Approximate values from a learned model for real and hypothetical materials.

According to ML-r2SCAN, the (100) surface of C7H5IO (space group P212121) has an ionization potential of 5.45 eV.

According to ML-r2SCAN+rVV10, the Ti$_{6}$O(10$\bar{1}$1)/ZnSe(100) interface (remark: this method failed a lab check) has a work of separation (WoS) of 2.65 J m-2.

According to ML-HSE06, glassy Si$_{10}$S$_{90}$ (at.%) (remark: a learned potential made the glass) has a predicted E$_{g}$ (without band tails) of 3.41 eV.

At the ML-r2SCAN+rVV10 level, Ag$_{4}$Ce$_{2}$KCs$_{3}$S$_{8}$ (space group #4) shows a hole effective mass of 1.70 m_e.

At the ML-r2SCAN level, Ba$_{4}$ZrO$_{6}$ (barium zirconium oxide) (space group #2) shows an α$_{V}$/3 at room temperature of 11.7 ×10⁻⁶ K⁻¹.

According to ML-r2SCAN+rVV10, amorphous Nb68Ca32 oxide (remark: a learned potential made the glass) has an energy of formation ΔE$_{f}$ of -3.02 eV per atom.

According to ML-HSE06, an Ag antisite on the S site in Ag$_{3}$Fe$_{6}$Ge$_{5}$Te$_{2}$S$_{17}$ (space group #143) (remark: further charges may be stable) has a (+/0) level relative to the valence band maximum of 0.80 eV.

According to ML-r2SCAN+rVV10, the LiH(100)/AlN(11$\bar{2}$0) interface (remark: this method failed a lab check) has a work of separation (WoS) of 1.41 J m-2.

According to ML-r2SCAN, intermetallic TiRh$_{4}$Al$_{2}$(110) (space group #136) has a specific surface energy of 2.07 J m-2.

At the ML-r2SCAN+rVV10 level, Fr4K2MgTlSb3 (space group C2/m) shows an electron effective mass of 0.49 m_e.

At the ML-r2SCAN+rVV10 with HSE06 band edges level, Fm-3m RbI(100) on I4/mmm Tb2O2Te(103) (remark: 4f levels left out) shows a valence band discontinuity ΔE$_{v}$ (positive if higher in RbI) of -2.38 eV.

At the ML-HSE06 level, an O vacancy in tetragonal inverse spinel Zn$_{2}$GeO$_{4}$ (remark: further charges may be stable) shows a (0/-) level relative to the valence band maximum of 4.06 eV.

According to an ML model of the study of adsorption in HSE06+D4 (starting from r2SCAN's structures), a (001) slab of TiNb$_{2}$TcC$_{4}$ (titanium niobium technetium carbide) (space group #11) has an adsorption energy of chlorine from HSE06 with the D4 dispersion correction of -0.99 eV.

At the ML-r2SCAN and r2SCAN+rVV10 level, Ag$_{2}$Al$_{2}$As$_{2}$Se$_{9}$ (space group #33) shows an ion-clamped dielectric constant of 6.97.

At the ML-r2SCAN level, NO$_{6}$Pb$_{2}$AsF$_{6}$ (space group #109) shows a bulk modulus B$_{0}$ of 28.3 GPa.

According to ML-r2SCAN+rVV10, PdTeS2 (space group P4/mmm) has an enthalpy of formation of -0.07 eV per atom.

At the ML-HSE06 + SOC level, the interface of Ga$_{0.1875}$In$_{0.8125}$As with In$_{0.625}$Al$_{0.375}$As$_{0.75}$P$_{0.25}$ on a (001) InP substrate (remark: this method failed a lab check) shows a conduction band discontinuity ΔE$_{c}$ (positive if higher in In$_{0.625}$Al$_{0.375}$As$_{0.75}$P$_{0.25}$) of 0.59 eV.

At the ML-r2SCAN+rVV10 level, Ca6Ga2As2Se5 (space group P63/mmc) shows an elastic shear modulus of 39.5 GPa.

According to ML-DD-RSH-CAM, O replacing F in Ag$_{2}$HfF$_{6}$ (silver hafnium fluoride) (space group #189) (remark: further charges may be stable) has a (+/0) level relative to the valence band maximum of 2.25 eV.

At the ML-r2SCAN+rVV10 level, Ba4HfTi3Se8S4 (space group Cc) shows an elastic shear modulus of 24.0 GPa.

At the ML-r2SCAN with HSE06 band edges level, an Y vacancy in YNbO$_{4}$ (yttrium niobium oxide) (space group #15) (in the growth that favours it most) (remark: further charges may be stable) shows an E$_{form}$ (E$_{F}$ at midgap) of 2.34 eV.

According to ML-r2SCAN+U, HfPdO$_{4}$ (hafnium palladium oxide) (space group #14) has an elastic shear modulus of 88 GPa.

According to ML-r2SCAN, intermetallic Y$_{2}$CoAl$_{3}$ (space group #194) has a ħω_p of 2.12 eV.

According to ML-r2SCAN, Sc$_{2}$Ge$_{2}$SeS$_{4}$ (space group #164) has an electronic part of the relative permittivity at the r²SCAN level of 10.5.